At the ML-r²SCAN+rVV10 level, Li₂Rb₂Cs₂Cl₃F₃ in No. 107 shows an energy of formation of -2.67 eV/atom.
At the ML-r²SCAN and r²SCAN+rVV10 level, Al2TeSe in P21/c shows a static permittivity of 8.3.
At the ML-r²SCAN+rVV10 level, the (0001) surface of NaTlIn2Se4 in R-3m shows an ionization energy of 4.15 eV.
According to ML-r²SCAN+rVV10, the (01-12) surface of Ba4Te3 in R-3m has a surface energy of 0.42 J/m2.
According to ML-r²SCAN with hybrid band edges, amorphous PrScO3 on 4H-SiC (remark: a learned potential made the glass; this method failed a lab check; 4f levels left out) has an electron barrier of 0.21 eV.
According to ML-DFT-r2SCAN, C₃Os in contact with a-SiO₂ (remark: a learned potential made the glass) has a unrelaxed work of separation of 0.68 J/m².
At the ML-r²SCAN with HSE06's shift level, amorphous As11Se58Si31 (remark: a learned potential made the glass; this method failed a lab check) shows an estimated Tauc gap of 2.28 eV.
At the ML-DFT-r2SCAN level, Mg₂AgTlF₈ in No. 97 shows a hole mass of 15.6 m_e.
At the ML-r²SCAN+rVV10 with HSE06 band edges level, cubic CaS(100) grown on hexagonal Na₃P(0001) shows a valence offset (film less substrate) of -1.63 eV.
According to ML-r²SCAN+rVV10, BL Zr₂PTe₂ (remark: this method failed a lab check) has a work of separation of 0.361 J/m².
According to ML-DD-r²SCANH, F5MnAsCl in Cmc21 has an estimated band gap of 7.35 eV.
According to ML-DFT-HSE06, the Va(B) defect in SbB₅ in No. 8 (remark: further charges may be stable) has a transition level above valence band (0/-1) of 0.95 eV.
At the ML-r²SCAN+rVV10 level, C2221 Y3TaO7(110) on P42/nmc HfO2(101) (remark: this method failed a lab check) shows a work of separation of 2.52 J/m².
According to ML-r²SCAN+rVV10, ZrPd₂Te₃ in No. 120 has a plasma frequency of 2.65 eV.
According to ML-r²SCAN+rVV10, cubic NaBr(100)/cubic KMnF₃(100) (remark: this method failed a lab check) has a work of separation of 0.60 J/m².
At the ML model of a dielectric-dependent hybrid + spin-orbit coupling level, the β-Al₀.₇₅In₀.₂₅GaO₃–β-(Al₀.₃₇₅Ga₀.₆₂₅)₂O₃ heterointerface, coherently strained to (010)-oriented β-Al₀.₇₅In₀.₂₅GaO₃ (remark: this method failed a lab check) shows an electron barrier from the first layer into the second of 0.26 eV.